Machine-learning estimates, not calculations

{"formula": "4H-SiC", "sg": "P63mc", "case": "K on the C sublattice and B at a site normally held by Si side by side", "xc": "ML-estimated HSE06", "binding energy of the complex formed via B_Si(-1) + K_C(+3) → B_Si–K_C(+2) [eV]": 3.42}
{"formula": "monoclinic ZrO2", "case": "Lu on Zr's site next to Ta on Zr's site", "xc": "ML-estimated HSE06", "remark": "shallow levels aren't counted", "thermodynamic charge transition level (0/-1) from the valence band [eV]": 4.76}
{"formula": "HfZrO4", "sg": "Pc", "case": "La on the Zr sublattice next to one Ga atom in place of a host O atom, an ordered alloy", "xc": "ML-estimated HSE06", "binding energy for all-neutral constituents [eV]": 3.04}
{"formula": "corundum (Al2O3)", "case": "Fe on Al's site next to Li on Al's site", "xc": "surrogate HSE06", "reaction energy gain for Fe_Al(+1) + Li_Al(0) → Fe_Al–Li_Al(+1) [eV]": 0.81}
{"formula": "rock-salt MgO", "case": "nearest-neighbour configuration of C on the O sublattice and Fe at an interstitial site", "xc": "ML-estimated HSE06", "remark": "shallow levels aren't counted", "ε(+3/+2) − E_V [eV]": 1.33}
{"formula": "bulk 2H-WSe2", "case": "Ga on Se's site next to Li on W's site", "xc": "surrogate HSE06", "equilibrium binding energy at mid-gap [eV]": 1.34}
{"formula": "Si-I", "case": "Au_Si-Au_Si pair", "xc": "ML-HSE06", "remark": "shallow levels aren't counted", "(0/-1) level measured from the valence band maximum [eV]": 0.67}
{"formula": "SiO2", "case": "-1 state of I_O + V_O complex, α-quartz", "xc": "ML-HSE06", "migration barrier [eV]": 5.12}
{"formula": "rhombohedral LaAlO3", "sg": "R-3c", "case": "Ni substituting for La paired with interstitial Cu at nearest-neighbour distance", "xc": "surrogate HSE06", "remark": "shallow levels aren't counted", "-1/-2 charge-state transition energy above the VBM [eV]": 4.41}
{"formula": "hexagonal GaN", "case": "S-on-N substitution in the first coordination shell of the Mn_Ga substitutional defect", "xc": "ML-estimated HSE06", "remark": "shallow levels aren't counted", "thermodynamic +1/0 level above the valence band [eV]": 1.22}
{"formula": "zinc-blende ZnSe", "case": "1NN complex of Li occupying one Zn site with a single Nb atom replacing Zn", "xc": "estimated HSE06", "binding energy with pair and constituents neutral [eV]": 2.37}
{"formula": "zinc-blende GaAs", "case": "Al_Ga-B_Ga complex", "xc": "ML-predicted HSE06", "equilibrium binding energy at the conduction band's bottom [eV]": -0.02}